Machine-learning estimates, not calculations

surrogate HSE06 run on wurtzite GaN, P atom occupying a Ga site next to Sn in place of one Ga atom finished: binding energy (positive if they attract) (P_Ga(0) + Sn_Ga(+1) → P_Ga–Sn_Ga(+1)) = 0.45 eV
ML-predicted HSE06 run on monoclinic HfO2, Cu_i-Mn_i pair finished: binding energy (positive if they attract) (Cu_i(+1) + Mn_i(+1) → Cu_i–Mn_i(+2)) = 0.28 eV